formula  space group  functional  modulus of elasticity in tension [GPa]
Co<sub>12</sub>Zn<sub>2</sub>P<sub>7</sub>  P4  ML-DFT (r2SCAN)  235